Estimated by a model fitted to DFT

With surrogate HSE06, we obtain for the Lu(Hf)–Lu(Hf) center in HfO2 [Pca21] a binding energy for (Lu(Hf)-Lu(Hf))^0 from Lu(Hf)^0 + Lu(Hf)^0 (energy cost of separating the pair) of 0.73 eV.

Calculations on Cl on C's site next to Y on Si's site in 4H-SiC [P63mc] with estimated HSE06 yield a binding energy for (Cl(C)-Y(Si))^- from Cl(C)^0 + Y(Si)^- (energy cost of separating the pair) of 1.15 eV.

Calculations on the Al(Ga)–La(Ga) center in GaN with surrogate HSE06 yield a binding energy for (Al(Ga)-La(Ga))^+ from Al(Ga)^0 + La(Ga)^+ (energy cost of separating the pair) of 0.1 eV.

With surrogate HSE06, we obtain for the Fe(Al)–Si(O) center in α-Al2O3 [R-3c] a binding energy for E_F at midgap (energy cost of separating the pair) of 1.59 eV.